Estimated by a model fitted to DFT

{"compound": "Ti5Te4(110) (I4/m)/ZnTe(110) (F-43m)", "method": "ML-estimated r2SCAN+rVV10", "remark": "this method failed a lab check: work of separation", "work of separation per unit area [J/m²]": 0.29}
{"compound": "KH(110) (Fm-3m)/LaAlO3(01-12) (R-3c)", "method": "ML-estimated r2SCAN+rVV10", "work of separation per unit area [J/m²]": 1.06}
{"compound": "P-3m1 Sb2Te(0001) on I4/mmm NbGa3(112)", "method": "ML-estimated r2SCAN+rVV10", "work of separation per unit area [J/m²]": 1.03}
{"compound": "Pm-3n Nb3Sn(111) on P-3m1 Co2AlSi2(0001)", "method": "ML-estimated r2SCAN+rVV10", "work of separation per unit area [J/m²]": 3.87}
{"compound": "NbP(001) (I41md)/FePt(101) (P4/mmm)", "method": "ML-estimated r2SCAN+rVV10", "work of separation per unit area [J/m²]": 4.43}
{"compound": "Bi2S3(100) (Pnma)/ScNiBi(110) (F-43m)", "method": "ML-estimated r2SCAN+rVV10", "work of separation per unit area [J/m²]": 1.23}
{"compound": "PtTe(0001) (R-3m)/ZrTe5(010) (Cmcm)", "method": "ML-estimated r2SCAN+rVV10", "work of separation per unit area [J/m²]": 0.3}
{"compound": "P63/mcm Sc5Si3(0001) on R-3m Ti5Al2C3(0001)", "method": "ML-estimated r2SCAN+rVV10", "work of separation per unit area [J/m²]": 3.51}
{"compound": "CuZn(110) on a LiCl(001) (rock salt type) substrate", "method": "ML-estimated r2SCAN+rVV10", "remark": "this method failed a lab check: a work of adhesion's change between two substrates", "interface separation energy [J/m²]": 0.32}
{"compound": "Cu(111) (Fm-3m)/V2C(010) (Pbcn)", "method": "ML-estimated r2SCAN+rVV10", "work of separation per unit area [J/m²]": 3.64}
{"compound": "LiF(100) (Fm-3m)/BaZrN2(001) (P4/nmm)", "method": "ML-estimated r2SCAN+rVV10", "work of separation per unit area [J/m²]": 0.45}
{"compound": "I-4 Ni3P(110) on Pm-3m AuZn(110)", "method": "ML-estimated r2SCAN+rVV10", "work of separation per unit area [J/m²]": 2.4}
{"compound": "Na2O(111) (Fm-3m)/CsO(010) (Immm)", "method": "ML-estimated r2SCAN+rVV10", "work of separation per unit area [J/m²]": 0.3}
{"compound": "Pd(100) (Fm-3m)/CuAlS2(101) (I-42d)", "method": "ML-estimated r2SCAN+rVV10", "remark": "this method failed a lab check: work of separation", "work of separation per unit area [J/m²]": 1.88}
{"compound": "I-4 Ti3Ge(101) on Cmcm MgTi2O5(001)", "method": "ML-estimated r2SCAN+rVV10", "remark": "this method failed a lab check: work of separation", "work of separation per unit area [J/m²]": 2.88}
{"compound": "F-43m GaSb(110) on Pnma LaInO3(001)", "method": "ML-estimated r2SCAN+rVV10", "work of separation per unit area [J/m²]": 1.3}